Output of a DFT surrogate for materials that may not exist.

With ML-r²SCAN, we obtain for Y₃Au₃RuSn₂ (space group P6̄2m) an incompressibility of 102 GPa. Calculations on Sr₂Pt₃IrGe₄ (space group P4̄m2) with ML-r²SCAN yield an incompressibility of 119 GPa. With ML-r2SCAN+U, we obtain for LaMn(PO₄)₂ (space group C2/m) an incompressibility of 95 GPa. With ML-r2SCAN+U, we obtain for SrGd₃Fe₃TiO₁₂ (space group R3) an incompressibility of 175 GPa. With ML-r²SCAN, we obtain for Ca₂ZrIn₂AgPd₁₄ (space group C2/m) an incompressibility of 134 GPa. Calculations on La2Ir4NbGe3 (space group P-4m2) with ML-r²SCAN yield an incompressibility of 164 GPa. With ML-r²SCAN, we obtain for Na₂Ti₃Cd₃I₂O₉ (space group P2₁/c) an incompressibility of 49.3 GPa. With ML-r²SCAN, we obtain for FeCu4Ru7N12 (space group Cm) an incompressibility of 223 GPa. With ML-r²SCAN, we obtain for Hf₁₄Ti₃Ge₆Pt₉N₄ (space group P6₃/mmc) an incompressibility of 189 GPa. With ML-r²SCAN, we obtain for Rh₂CrGa (space group P4/mmm) an incompressibility of 205 GPa. Calculations on Y₁₀Sc₅Ge₁₂Se₃ (space group Amm2) with ML-r²SCAN yield an incompressibility of 84 GPa. With ML-PBEsol, we obtain for Ta4NiC4 (space group I4/m) an incompressibility of 274 GPa. Calculations on BaSrNiS₃ (space group Cmcm) with ML-r2SCAN+rVV10 yield an incompressibility of 50.4 GPa. With ML-r²SCAN, we obtain for Ca₃La₂Pt₂ (space group C2/m) an incompressibility of 34.5 GPa. Calculations on LiGaGe₂P₄ (space group I4̄) with ML-r²SCAN yield an incompressibility of 70 GPa. With ML-r2SCAN+rVV10, we obtain for Sr₅Bi₂As (space group C2/c) an incompressibility of 29.9 GPa. With ML-r2SCAN+D4, we obtain for RbHfSb (space group P4/nmm) an incompressibility of 21.2 GPa. Calculations on MnRhIr₃ (space group Cm) with ML-r²SCAN yield an incompressibility of 282 GPa. Calculations on Ag2CdSnSeS3 (space group Pc) with ML-r²SCAN yield an incompressibility of 53 GPa. With ML-r²SCAN, we obtain for EuZn₇Ga₁₄Pd₃S₃₂ (space group R3m) an incompressibility of 75 GPa. Calculations on ordered Hg₀.₅Cd₀.₅As₂O₆ (space group C2/m) with ML-r²SCAN yield an incompressibility of 124 GPa. Calculations on Ca₂ZrGa (space group I4/mcm) with ML-r²SCAN yield an incompressibility of 40.2 GPa. Calculations on Ba₉CuBi₃Pt₅ (space group C2/m) with ML-r2SCAN+rVV10 yield an incompressibility of 34.3 GPa. With ML-r²SCAN, we obtain for Mn₁₈AlZn₃Ga₂ (space group P4/mmm) an incompressibility of 84 GPa. Calculations on CaCo₂(PO₄)₂ (space group P2₁/c) with ML-r2SCAN+U yield an incompressibility of 73 GPa. Calculations on SrCuSeF (space group P4/nmm) with ML-r²SCAN yield an incompressibility of 65 GPa. With ML-r²SCAN, we obtain for Ta3V3In30Ga2N38 (space group C2/m) an incompressibility of 167 GPa. Calculations on Cr2GaCo5Ni10Pt12 (space group Cmcm) with ML-r²SCAN yield an incompressibility of 220 GPa. With ML-r²SCAN, we obtain for Y6CoRh (space group Pmn21) an incompressibility of 51.2 GPa. With ML-r2SCAN+rVV10, we obtain for MoO (space group R-3m) an incompressibility of 144 GPa. Calculations on Be2TeSe (space group Pmm2) with ML-r2SCAN+rVV10 yield an incompressibility of 70 GPa. With ML-r²SCAN, we obtain for RuPtZn (space group P4/nmm) an incompressibility of 224 GPa.